Rough figures, taken from calculations and perturbed at random

At the approximate r2SCAN level, interstitial Zr atoms carrying total charge +2 in rhombohedral LaAlO3 (unpaired electrons: 2) (remark: In HSE06 the form with 0 unpaired electrons is 0.20 eV lower, and its own barrier is 2.22 eV) shows a migration enthalpy (in all three dimensions) of 1.67 eV.

At the approximate r2SCAN level, the +3 state of the interstitial Al atom in Y2O3 (Ia-3) (bixbyite) shows a migration barrier (in all three dimensions) of 1.61 eV.

At the approximate r2SCAN level, S hopping via vacancies in BeO (P63mc) (wurtzite, on O's site, paired with a vacancy of O, charge +2) shows a long-range migration barrier (within the (0 0 1) plane) of 2.66 eV.

According to approximate r2SCAN, Hf_int, q = 0 in BAs (F-43m) (zinc-blende) has an energy barrier for diffusion (excluding formation) (in all three dimensions) of 2.4 eV.